Within ML-r2SCAN+rVV10, F-43m BP(110) on Fm-3m CdO(100), fit 2 (remark: this method failed a lab check) is found to have a work per unit area to separate the interface into two free surfaces of 1.37 J m-2.
An isolated S impurity in bcc Nb was studied in ML-r2SCAN meta-GGA, where its solution energy relative to the elemental solute equals -0.95 eV.
SiSn19Ge3 [P-3] was studied in ML-r2SCAN meta-GGA (remark: without LO-TO splitting), where its maximum zone-center phonon frequency (no LO-TO splitting) equals 294 1/cm.
Within ML-r2SCAN+rVV10 with HSE06 band edges, orthorhombic Cu3Sn(100) on orthorhombic InBr(010), fit 2 (remark: this method failed a lab check) is found to have an n-type barrier height of 0.91 eV.
a-GeTeS (atomic ratio Ge:Te:S = 30:49:21) was studied in ML-r2SCAN+rVV10 (remark: a learned potential made the glass), where its gravimetric density equals 4.72 g cm⁻³.
Within ML-r2SCAN+rVV10 with HSE06 band edges, Se on F's site in Ge4Se7F2 [C2221] (remark: further charges may be stable) is found to have a (-1/0) thermodynamic transition level above the valence band edge of 1.31 eV.
Zn(0001)/KTaO3(110) was studied in ML-r2SCAN+rVV10 with HSE06 band edges, where its n-type barrier height equals -0.46 eV.
Within ML-r2SCAN+rVV10, W(110)/β-gallia-structured Ga2O3(100) (remark: this method failed a lab check) is found to have a reversible work per unit area to separate the interface into two free surfaces of 1.59 J m-2.
Within ML-r2SCAN+rVV10, a-Al25.5Si6.5Y3Hf3O61.9 (remark: a learned potential made the glass) is found to have a ΔEf of -3.27 eV per atom.
SiO2(001) [I-42d] on top of tetragonal Ca4Sb2O(001) was studied in ML-r2SCAN+rVV10 (remark: this method failed a lab check), where its work per unit area to separate the interface into two free surfaces equals 1.66 J m-2.
Within ML-HSE06 hybrid DFT, Li3LaPd2Br2O10 [P42/mmc] is found to have a predicted bandgap of 2.64 eV.
Fm-3m RbBr(100) on P4mm BaTiO3(100) was studied in ML-r2SCAN+rVV10 with HSE06 band edges, where its barrier height for holes going from RbBr to BaTiO3 equals 0.47 eV.